Estimated by a model fitted to DFT

## monoclinic Pb2O3(10-1)/hexagonal MoS2(0001) stack
estimated r²SCAN+rVV10 results
work of separation (WoS): 0.37 J/m2

## D022 NbGa3(101)/rhombohedral RbIO3(11-20) stack
estimated r²SCAN+rVV10 results
remark: this method failed a lab check: work of separation
work of separation (WoS): 1.55 J/m2